Values estimated by a neural network for real and hypothetical materials (not simulated directly).

Calculations on monolayer antimonene on Ga(010) with ML-r2SCAN+rVV10 yield a rigid work of separation of 0.97 J/m^2.
With ML-r2SCAN+rVV10, we obtain for the As(01-12)/ML HfS2 contact a rigid work of separation of 0.34 J/m^2.
Calculations on the Bi(01-12)/ML TiS3 contact with ML-r2SCAN+rVV10 yield a rigid work of separation of 0.38 J/m^2.
With ML-r2SCAN+rVV10, we obtain for the TiSe2/ML PdS2 contact a rigid work of separation of 0.28 J/m^2.
With ML-r2SCAN+rVV10, we obtain for monolayer WSSe (Se side down) on Ca2N a rigid work of separation of 1.08 J/m^2.
With ML-r2SCAN+rVV10, we obtain for the Cr(110)/ML BiOCl contact a rigid work of separation of 1.52 J/m^2.
Calculations on the Pd(111)/ML HfSe2 contact with ML-r2SCAN+rVV10 yield a rigid work of separation of 1.23 J/m^2.
Calculations on the Cd(10-10)/ML GaTe contact with ML-r2SCAN+rVV10 yield a rigid work of separation of 0.32 J/m^2.
With ML-r2SCAN+rVV10, we obtain for the TaC(100)/ML PtTe2 contact a rigid work of separation of 0.96 J/m^2.
With ML-r2SCAN+rVV10, we obtain for the Ir(100)/ML GaS contact a rigid work of separation of 1.44 J/m^2.
Calculations on the CoSi2(111)/ML SnSe2 contact with ML-r2SCAN+rVV10 yield a rigid work of separation of 1.18 J/m^2.
With ML-r2SCAN+rVV10, we obtain for the PtTe/ML PtS2 contact a rigid work of separation of 0.34 J/m^2.
Calculations on the Os(0001)/ML ZrSe2 contact with ML-r2SCAN+rVV10 yield a rigid work of separation of 1.47 J/m^2.
Calculations on monolayer WSSe (Se side down) on Mg(0001) with ML-r2SCAN+rVV10 yield a rigid work of separation of 0.38 J/m^2.
Calculations on monolayer ZrSe2 on Nb(110) with ML-r2SCAN+rVV10 yield a rigid work of separation of 2.16 J/m^2.
With ML-r2SCAN+rVV10, we obtain for the Au(100)/ML PtTe2 contact a rigid work of separation of 1.06 J/m^2.
With ML-r2SCAN+rVV10, we obtain for the ZrC(100)/ML MoSe2 contact a rigid work of separation of 0.56 J/m^2.
Calculations on the In(001)/ML PtTe2 contact with ML-r2SCAN+rVV10 yield a rigid work of separation of 0.52 J/m^2.
Calculations on the VN(100)/ML GaTe contact with ML-r2SCAN+rVV10 yield a rigid work of separation of 0.40 J/m^2.
With ML-r2SCAN+rVV10, we obtain for monolayer ZrSe3 on Re(0001) a rigid work of separation of 2.30 J/m^2.
Calculations on the RuO2(110)/ML ZrSe2 contact with ML-r2SCAN+rVV10 yield a rigid work of separation of 0.33 J/m^2.
With ML-r2SCAN+rVV10, we obtain for the In(001)/ML MoTe2 contact a rigid work of separation of 0.41 J/m^2.
Calculations on the Re(0001)/ML GeS contact with ML-r2SCAN+rVV10 yield a rigid work of separation of 2.74 J/m^2.
With ML-r2SCAN+rVV10, we obtain for the TiC(100)/ML ZrSe2 contact a rigid work of separation of 0.54 J/m^2.
Calculations on the As(01-12)/ML SnO contact with ML-r2SCAN+rVV10 yield a rigid work of separation of 0.28 J/m^2.
With ML-r2SCAN+rVV10, we obtain for the Pb(100)/ML GaTe contact a rigid work of separation of 0.28 J/m^2.
With ML-r2SCAN+rVV10, we obtain for the Al(110)/ML ZrS3 contact a rigid work of separation of 1.38 J/m^2.
With ML-r2SCAN+rVV10, we obtain for the Ag(100)/ML GeSe contact a rigid work of separation of 0.91 J/m^2.
With ML-r2SCAN+rVV10, we obtain for the Ga(010)/ML MoS2 contact a rigid work of separation of 0.53 J/m^2.
Calculations on the Pt(100)/ML SnO contact with ML-r2SCAN+rVV10 yield a rigid work of separation of 2.82 J/m^2.
Calculations on monolayer TiS3 on Pb(100) with ML-r2SCAN+rVV10 yield a rigid work of separation of 0.43 J/m^2.
With ML-r2SCAN+rVV10, we obtain for the HfSiS/ML PtSe2 contact a rigid work of separation of 0.30 J/m^2.